formula	method	remark	hole Schottky barrier [eV]
tetragonal tungsten disilicide (001) on top of rhombohedral zinc metatitanate (0001)	ML-r²SCAN+rVV10 with HSE06 band edges	this method failed a lab check	3.8